Surrogate-model predictions

formula	theory	remark	result
Cmcm TiSi2(010) on Pnma Ir3Si4(100)	ML-estimated r2SCAN+rVV10	-	work of separation per unit area 3.5 J m-2
I4/m Ta4N5(100) on Pm-3m Ti3AlC(100)	ML-estimated r2SCAN+rVV10	-	work of separation per unit area 3.4 J m-2
interface between Pt (111) and OsB2 (210)	ML-estimated r2SCAN+rVV10	this method has passed no lab check, and failed one on pairs that react	interface separation energy 3.9 J m-2
AgGaSe2 (110) (I-42d) on LaSeF (10-14) (P63/mmc)	ML-estimated r2SCAN+rVV10	-	work of separation per unit area 0.7 J m-2
PdHg (111) (P4/mmm) on PdCu3 (100) (Pm-3m)	ML-estimated r2SCAN+rVV10	-	work of separation per unit area 2.8 J m-2
TaAs2 (20-1) (C2/m) on V3B4 (001) (Immm)	ML-estimated r2SCAN+rVV10	-	work of separation per unit area 3.5 J m-2
Pm-3m HoHg(111) on Fm-3m Cu(110)	ML-estimated r2SCAN+rVV10	-	work of separation per unit area 2.8 J m-2
Bi3Se4 (0001) (R-3m) on TbTe (100) (Fm-3m)	ML-estimated r2SCAN+rVV10	-	work of separation per unit area 0.8 J m-2
AuSn4 (110) (Ccce) on Ac (111) (Fm-3m)	ML-estimated r2SCAN+rVV10	-	work of separation per unit area 2 J m-2
Fm-3m Li2O(111) on F-43m GaSb(111)B	ML-estimated r2SCAN+rVV10	-	work of separation per unit area 0.6 J m-2
interface between CuZn (110) and N-ended tungsten carbide-structured TaN (10−12)	ML-estimated r2SCAN+rVV10	this method has passed no lab check, and failed one on pairs that react	interface separation energy 1.8 J m-2
CaAgAs (10-10) (P-62m) on SrAgP (10-12) (P63/mmc)	ML-estimated r2SCAN+rVV10	-	work of separation per unit area 1.4 J m-2